Machine-learning estimates, not calculations

[ML-r²SCAN+rVV10] SrO(100) with a Ta2Se(001) overlayer (remark: this method failed a lab check: work of separation): ideal work of separation (W_sep) = 0.4 J m-2
[ML-r²SCAN+rVV10] Sr2Ta2O7(010) with an IrGe4(10-11) overlayer (remark: this method failed a lab check: work of separation): ideal work of separation (W_sep) = 0.5 J m-2
[ML-r²SCAN+rVV10] RuTe2(111) with a LiGa(111) overlayer (remark: this method failed a lab check: work of separation): ideal work of separation (W_sep) = 1.6 J m-2
[ML-r²SCAN+rVV10] Fm-3m LiBr(110) on P4/nmm SnO(001): ideal work of separation (W_sep) = 0.3 J m-2
[ML-r²SCAN+rVV10] NiB(010) with a Ni3P(110) overlayer: ideal work of separation (W_sep) = 3.6 J m-2
[ML-r²SCAN+rVV10] P21/m ZrTe3(001) on P63/mmc K3As(0001) (remark: this method failed a lab check: work of separation): ideal work of separation (W_sep) = 0.6 J m-2
[ML-r²SCAN+rVV10] RhTe(10-10) with a WSi2(101) overlayer: ideal work of separation (W_sep) = 2 J m-2
[ML-r²SCAN+rVV10] Pnma Ir3Si4(100) on P63/mmc Ti(10-11): ideal work of separation (W_sep) = 4.5 J m-2